ML-r2SCAN predicts that NbVGaC (P-6m2) has a resistivity at 300 K of 27.6 μΩ cm.

ML-r2SCAN gives NiAg2PoB4 (P21/m) a resistivity at 300 K of 21.5 μΩ cm.

ML-r²SCAN+rVV10 predicts that rhombohedral RbHoSe2 (R-3m) (at T = 300 K) has an isotopically pure lattice thermal conductivity of 3.7 W/(m K).

ML-r2SCAN predicts that a dilute La solute in cubic tantalum (Im-3m) has a heat of solution from its element of 2.89 eV.

ML-r2SCAN predicts that the (010) surface of Sc2Ti3Ge4 (P21/c) has a work function of 4.56 eV.

ML-HSE06 with spin–orbit coupling predicts that a GaAs0.3125Sb0.6875/In0.75Al0.125Ga0.125As0.0625P0.9375 heterostructure on a (001) InP substrate (remark: this method failed a lab check) has an electron barrier from the first layer into the second of -0.11 eV.

ML-r²SCAN+rVV10 gives the (1-10) triclinic PdC2H4F4 surface (P-1) an ionization potential of 6.79 eV.

ML-r²SCAN+rVV10 predicts that bilayer Ni2Ga2S5 (remark: this method failed a lab check) has a work of separation of 0.301 J/m².

ML-r²SCAN+rVV10 gives Fm-3m NaI (100) grown on Pn-3m Cu2O (111) (remark: this method failed a lab check) a work of separation of 0.69 J/m².

ML-PBEsol gives the (110) tetragonal Sc2Zn3AuO4 surface (I4/mmm) a work function of 3.64 eV.

ML-r²SCAN+rVV10 predicts that the (102) monoclinic Ca7InAg2Bi7 surface (C2) has a surface energy of 0.66 J/m².

ML-r2SCAN gives the (110) surface of RbTlPdI4 (P4/mmm) an ionization potential of 5.13 eV.

ML-r²SCAN+rVV10 gives monoclinic BaHf2GeS6 (P2_1/m) a bulk modulus of 43.4 GPa.

ML-r²SCAN on a learned potential's paths gives migration of the hafnium vacancy in tetragonal Hf3Pd4Bi4 (I-42m) (path: the easiest) a migration barrier of 2.19 eV.

an ML model of a dielectric-dependent hybrid with spin–orbit coupling predicts that a SrTiO3/LaGa0.25Sc0.75O3 heterostructure on a (001) SrGeO3 substrate (remark: this method failed a lab check) has an electron barrier from the first layer into the second of 2.68 eV.

ML-r²SCAN with HSE06 band edges predicts that the PtBi/Si (001) interface (remark: this method failed a lab check) has an electron barrier of 0.69 eV.